Output of a DFT surrogate (not first-principles results):

monoclinic Ca8SiGa2 (space group C2/m, #12) / ML-DFT (r2SCAN) / plasma energy: 1.70 eV
hexagonal Mn6NdGe6 (space group P6/mmm, #191) / ML-DFT (r2SCAN) / plasma energy: 2.14 eV
amorphous Si56Pd33Zr11 oxide / ML-r2SCAN with HSE06's shift (remark: a learned potential made the glass; this method failed a lab check) / predicted Tauc-plot optical bandgap: 3.95 eV
amorphous TiO2–La2O3 (82.4 mol% TiO2, 17.6 mol% La2O3) / ML-r2SCAN+rVV10 (remark: a learned potential made the glass) / ρ: 4.80 g/cm3